Estimated by a model fitted to DFT

Fm-3m TbAs(100) on Pnma PbBi2S4(001) was studied in estimated r2SCAN+rVV10 (remark: this method failed a lab check: work of separation), where its ideal work of separation (W_sep) equals 0.7 J/m².
matlockite-type PbBrF(001) on cuprite Cu₂O(110) was studied in estimated r2SCAN+rVV10, where its ideal work of separation (W_sep) equals 0.58 J/m².
cubic TlBr(110) on cubic Y₂Ti₂O₇(110) was studied in estimated r2SCAN+rVV10, where its ideal work of separation (W_sep) equals 0.45 J/m².
Within estimated r2SCAN+rVV10, Li(110) on Al2SiO5(101) (andalusite structure) (remark: this method failed a lab check: a work of adhesion's change between two substrates) is found to have a separation work of 1.59 J/m².
hexagonal Tc(0001) on monoclinic TaAs₂(20-1) was studied in estimated r2SCAN+rVV10, where its ideal work of separation (W_sep) equals 3.26 J/m².
Within estimated r2SCAN+rVV10, hexagonal TaB₂(0001) on tetragonal ZrAl₃(101) is found to have an ideal work of separation (W_sep) of 4.13 J/m².
Within estimated r2SCAN+rVV10, cubic BAs(100) on trigonal BiPO₄(10-10) is found to have an ideal work of separation (W_sep) of 1.42 J/m².
cubic GaAs(110) on orthorhombic Bi₂S₃(100) was studied in estimated r2SCAN+rVV10, where its ideal work of separation (W_sep) equals 0.44 J/m².